{"formula": "trigonal BeMnRuO6", "sg": "P-31c, #163", "xc": "ML-r2SCAN+U", "Debye temperature [K]": 714}
{"formula": "tetragonal Sc3Cr5N4", "sg": "P4/nmm, #129", "xc": "ML-r²SCAN", "Debye temperature [K]": 680}
{"formula": "trigonal Pt8Al2Sb", "sg": "P31m, #157", "xc": "ML-r²SCAN", "Debye temperature [K]": 242}
{"formula": "ErIrAl2", "sg": "Cmcm", "xc": "ML-r²SCAN", "Debye temperature [K]": 290}
{"formula": "rhombohedral Ba12Sr2GaGe3Bi17", "sg": "R3m, #160", "xc": "ML-r2SCAN+rVV10", "Debye temperature [K]": 149}
{"formula": "HfRu2IrB", "sg": "P4/mmm", "xc": "ML-r²SCAN", "Debye temperature [K]": 482}
{"formula": "orthorhombic Y4NS3", "sg": "Cmmm, #65", "xc": "ML-r²SCAN", "Debye temperature [K]": 457}
{"formula": "hexagonal MoNiP", "sg": "P-62m, #189", "xc": "ML-r²SCAN", "Debye temperature [K]": 510}
{"formula": "tetragonal Sr2MnCu2", "sg": "P4/mbm, #127", "xc": "ML-r²SCAN", "Debye temperature [K]": 229}
{"formula": "Nb3NiAg", "sg": "Cmcm", "xc": "ML-r²SCAN", "Debye temperature [K]": 317}
{"formula": "PdAu6Sn", "sg": "Amm2", "xc": "ML-r²SCAN", "Debye temperature [K]": 136}
{"formula": "tetragonal Ni14Sn2GeSb3", "sg": "P4/mmm, #123", "xc": "ML-r²SCAN", "Debye temperature [K]": 385}
{"formula": "orthorhombic AlCoIn2", "sg": "Cmcm, #63", "xc": "ML-r²SCAN", "Debye temperature [K]": 292}
{"formula": "MgIrAgIn", "sg": "F-43m", "xc": "ML-r²SCAN", "Debye temperature [K]": 235}
{"formula": "Cr6HgSb2", "sg": "P-62m", "xc": "ML-r²SCAN", "Debye temperature [K]": 273}
{"formula": "trigonal Ba3Zn3In2CoO11", "sg": "P-3m1, #164", "xc": "ML-r²SCAN", "Debye temperature [K]": 400}
{"formula": "orthorhombic Ba2Cu3Tl5", "sg": "Ibam, #72", "xc": "ML-r²SCAN", "Debye temperature [K]": 154}
{"formula": "orthorhombic Ca3InSb3", "sg": "Pnma, #62", "xc": "ML-r2SCAN+rVV10", "Debye temperature [K]": 240}
{"formula": "monoclinic SiGeO5", "sg": "Pm, #6", "xc": "ML-r²SCAN", "Debye temperature [K]": 516}
{"formula": "rhombohedral Ti4Au3", "sg": "R-3m, #166", "xc": "ML-r²SCAN", "Debye temperature [K]": 284}
{"formula": "tetragonal Ag6TaVSe8", "sg": "P-4m2, #115", "xc": "ML-r2SCAN+rVV10", "Debye temperature [K]": 136}
{"formula": "Mg3Ti2WO10", "sg": "I-4", "xc": "ML-r²SCAN", "Debye temperature [K]": 557}
{"formula": "hexagonal Fe2GaC", "sg": "P63/mmc, #194", "xc": "ML-r²SCAN", "Debye temperature [K]": 535}
{"formula": "TiVC4", "sg": "P6/mmm", "xc": "ML-r²SCAN", "Debye temperature [K]": 985}